Rough figures, taken from calculations and perturbed at random

approximate hybrid DFT (HSE06) run on theta-Al2O3 (space group C2/m), Hf on Al's site next to Si on Al's site finished: ε(2+/0) − Ev = 4.96 eV
approximate hybrid DFT (HSE06) run on c-boron nitride, Si–C complex (Si_B–C_N) finished: Eb (Fermi level at the valence band maximum, energy released on pairing) = -0.49 eV